Calculated results with some random noise added

monoclinic HfO2, W atom occupying a Hf site beside substitutional La on the Hf sublattice | approximate HSE06 | +1/0 level relative to the VBM: 3.22 eV